Estimates from a network trained on simulations for known or invented materials

ML-r2SCAN predicts that Mg5Zr7Ga4Ni10 [P-3m1] has a modulus of rigidity of 59 GPa. ML-r2SCAN with HSE06 band edges gives Li on Zn's site in BaZn2As2 [Pnma] (in the growth that favours it most) (remark: further charges may be stable) a formation energy (E_F = E_g/2) of -0.38 eV. ML-r2SCAN with hybrid band edges gives a 3C-SiC channel with an amorphous Nd0.7Al0.3O1.09N0.27 dielectric (remark: a learned potential made the glass; this method failed a lab check; 4f levels left out) a conduction band offset (insulator minus the semiconductor) of 2.12 eV. ML-r2SCAN predicts that amorphous Bi79Al13Sr8 oxynitride with 32% N (remark: a learned potential made the glass) has a dielectric constant κ (static) of 23.5. ML-r2SCAN predicts that Ti4P3 on BeTe(110) has a γ_int of 1.03 J/m2. ML-r2SCAN+rVV10 gives amorphous Al48C40La12 oxide (remark: a learned potential made the glass) a modulus of elasticity in tension of 83 GPa. an ML model of a dielectric-dependent hybrid with spin–orbit coupling predicts that KTa0.25Nb0.75O3/KNbO3 on LaAl0.25In0.75O3(001) (remark: this method failed a lab check) has a CBM of the second layer relative to the first layer of -0.08 eV. ML-r2SCAN+rVV10 predicts that 1L ZrNCl in contact with Bi(0001) has an unrelaxed interfacial cleavage energy of 0.21 J/m2. ML-r2SCAN+rVV10 predicts that the dilute limit of As doping in tin (Sn) [C2/m] has a heat of solution ΔH_sol from the pure element of 0.20 eV. ML-r2SCAN with HSE06 band edges predicts that P replacing C (P_{C}) in Al4SiC4 [P6_3mc] (remark: further charges may be stable) has a transition level ε(0/-) measured from the VBM of 2.07 eV. ML-r2SCAN+rVV10 predicts that a (102)-oriented surface of HfGeO3 [Amm2] has a surface energy of 1.12 J/m2. ML-r2SCAN gives the Co_Si + Si_Co antisite pair in YCo4Si2 [Pnnm] (charge: 0) an antisite pair formation energy (nearby sites) of 1.38 eV. ML-r2SCAN gives the dilute limit of Al doping in rhodium (Rh) [Fm-3m] a heat of solution ΔH_sol from the pure element of -2.01 eV. ML-r2SCAN gives AuZn/amorphous HfO2 (remark: a learned potential made the glass; this method failed a lab check) an eWF of 4.03 eV. ML-r2SCAN predicts that NaAgSe [Pnma] has an optical dielectric constant of 6.49. ML-r2SCAN+rVV10 gives the fluorite-structured CaF2(111)–Hf(0001) interface (remark: this method failed a lab check) a work of separation of 0.70 J/m2. ML-r2SCAN predicts that WB2O6 [Pmn2_1] has an optical dielectric constant of 3.47. ML-HSE06 gives Ag8Al8OS15 [C2] a predicted E_gap of 2.82 eV. ML-r2SCAN+rVV10 with HSE06 band edges predicts that Sr2Si(100) on 4H SiC(10-10) has a VBM of the film relative to the substrate of 1.15 eV. ML-r2SCAN+rVV10 predicts that a neutral In vacancy defect (Vac_{In}) in CaAuIn [F-43m] (indium-rich environment) has a defect formation energy of 1.43 eV. ML-r2SCAN+rVV10 gives a (001)-oriented surface of CdSbO2Cl [Pnma] a surface energy of 0.41 J/m2. ML-r2SCAN+rVV10 predicts that KLiNb2O4 [P-3m1] has an incompressibility of 165 GPa. ML-r2SCAN gives AuVPtFe [P4mm] an E_form of -0.22 eV per atom. ML-r2SCAN predicts that MnCo5Ni4 [P-42m] has a modulus of rigidity of 92 GPa.